Estimates for ideal, clean interfaces

{"compound": "TiB₂(0001) [P6/mmm] on Ge(111) [Fd-3m]", "method": "estimated r2SCAN+rVV10", "remark": "this method failed a lab check: work of separation", "ideal work of separation [J/m2]": 3.5}